Surrogate-model predictions

crystal & theory & remark & ideal work of separation (W_sep) [J/m²] \\
\hline
Fd-3m ZrMo2(110) on Pm-3m PrCd(110) & ML-r2SCAN+rVV10 & - & 3.08 \\
tetragonal Ti₂N(111)/hexagonal Zn(0001) interface & ML-r2SCAN+rVV10 & - & 2.49 \\
trigonal ZrS₂(0001)/cubic AlP(111)A interface & ML-r2SCAN+rVV10 & - & 0.38 \\
orthorhombic YBO₃(100)/cubic CdTe(110) interface & ML-r2SCAN+rVV10 & - & 0.8 \\
P6/mmm HfB2(11-20) on P21/c La2Si2O7(001) & ML-r2SCAN+rVV10 & this method failed a lab check: work of separation & 1.73 \\
cubic MgAu(111)/cubic Na(100) interface & ML-r2SCAN+rVV10 & - & 1.36 \\
rhombohedral BaTiO₃(112̄0)/cubic Co₃O₄(110) interface & ML-r2SCAN+rVV10 & - & 2.42 \\
rhombohedral Bi(011̄2)/monoclinic Pt₃Si(111̄) interface & ML-r2SCAN+rVV10 & - & 1.94 \\
orthorhombic V₃B₄(001)/tetragonal CdZnTe₂(112) [zincblende (110)] interface & ML-r2SCAN+rVV10 & this method failed a lab check: work of separation & 1.94 \\
Pm-3m TmAu(100) on Fdd2 Y3Ge5(011) & ML-r2SCAN+rVV10 & - & 2.54 \\
Pmmn Cu3Sn(001) on P63/mmc Be(10-11) & ML-r2SCAN+rVV10 & - & 2.24 \\
cubic ThGe(100)/tetragonal CdSnAs₂(100) interface & ML-r2SCAN+rVV10 & this method failed a lab check: work of separation & 1.28 \\